Sc2GeTe4 (Pmm2)
functional: ML-hybrid DFT (HSE06)
estimated band gap: 0.8 eV

C10H12Cl2O2S (P21)
functional: ML-r2SCAN+rVV10
mean electron mass: 6 electron masses

interface of InAs with HgxCd1−xSe (x = 0.1875), strained to InAs0.875P0.125 (001)
functional: ML-HSE06 with spin–orbit coupling
remark: this method failed a lab check
electron barrier from the first layer into the second: 0.1 eV

CuPtMn2S4 (I-42m), (101) face
functional: ML-DFT (r2SCAN)
surface energy: 0.6 J/m²

CsNdS2 (R-3m), P_S center, at the chemical potential limit most favorable to the defect
functional: ML-r2SCAN+rVV10 with HSE06 band edges
remark: further charges may be stable
formation energy with Fermi level in mid gap: 1.5 eV

β-Al1.5Ga0.5O3/β-Al0.25In0.5Ga1.25O3 on β-Ga2O3(010)
functional: an ML model of a dielectric-dependent hybrid with spin–orbit coupling
remark: this method failed a lab check
hole barrier from the first layer into the second: -0.3 eV

LuInZr2N2 (P63/mmc)
functional: ML-DFT (r2SCAN)
energy of formation: -1.5 eV per atom

Mo2Ni4GaSn (P4/mmm), (112) face
functional: ML-DFT (r2SCAN)
work function: 4.7 eV